These calculated values have been blurred a little, so none is exact

monoclinic HfO2, In on Hf's site next to interstitial Cu | approximate HSE06 | reaction energy gain for In_Hf(-1) + Cu_i(+3) → In_Hf–Cu_i(+2): 0.98 eV
α-quartz SiO2, complex of Mg in place of one Si atom and N substituting for O | approximate HSE06 (remark: Mg_Si–N_O can rearrange into a lower defect) | location of ε(+1/0) above the valence band edge: 2.56 eV